Estimates for ideal, clean interfaces

compound	functional	remark	work of separation [J/m²]
BaAg2 (011) on a Cd (0001) substrate	surrogate r2SCAN+rVV10	-	1.1
LaRh (001) on a PtS (110) substrate	surrogate r2SCAN+rVV10	this method failed a lab check: work of separation	2.94
BaPd (010) on a RuTe2 (100) substrate	surrogate r2SCAN+rVV10	this method failed a lab check: work of separation	1.42
CrSi2 (10-10) on a RbSmO2 (10-14) substrate	surrogate r2SCAN+rVV10	-	1.52